The following values are all machine-learning estimates of the named functional's results, rather than calculations or measurements. Some random noise has been added.

This section concerns a defect pair in SnO (P4/nmm) with the Nb_i defect next to the Hf interstitial (remark: all defects neutral), whose defect-pair binding energy in estimated HSE06 is -0.1 eV.
In this work, the pairwise binding energy for a pair of adjacent defects in orthorhombic Si2N2O comprising substitutional As on the O site and interstitial Fe (remark: all defects neutral) at the estimated HSE06 level is 4.0 eV.
System: Fe occupying one B site and a single Pd atom replacing B in adjacent positions in the BAs lattice; functional: estimated HSE06; binding energy (separated minus paired, all defects neutral): 0.4 eV.
Estimated HSE06 | Pd at an interstitial site and interstitial Cr in adjacent positions in the WSe2 (P63/mmc) lattice | binding energy (cost of moving the two defects far apart, all species neutral) | 0.68 eV
With the estimated HSE06 functional, the binding energy (neutral pair relative to its separate neutral parts, positive if bound) for an extra Mn atom between lattice sites in the first coordination shell of the Re-on-Ti substitution in TiO2 (I41/amd) works out to about 2.8 eV.
For the pairwise binding energy for a pair of adjacent defects in rutile GeO2 comprising the Ni-on-Ge substitution and an extra S atom between lattice sites (remark: all defects neutral), the estimated HSE06 value is 2.7 eV.
